Calculated results with some random noise added

We ran approximate HSE06 on niobium on the hafnium site beside substitutional lutetium on the hafnium sublattice in monoclinic HfO2 and found that its energy gain upon Lu_Hf(-1) + Nb_Hf(+1) → Lu_Hf–Nb_Hf(0) is 0.05 eV.